## a-Zn0.9N0.1O1.05/InSb interface
ML-r2SCAN with hybrid band edges results
remark: a learned potential made the glass; this method failed a lab check
electron barrier: 0.88 eV

## Pt4MnLa2Si3(114) surface (P-4m2)
ML-DFT-r2SCAN results
work function: 3.74 eV

## Ga3ZrSc3 (P-6m2)
ML-DFT-r2SCAN results
plasma frequency: 2.38 eV

## Ti3C2Cl2/ML BiOCl contact
ML-r2SCAN+rVV10 results
unrelaxed work of separation: 0.21 J/m²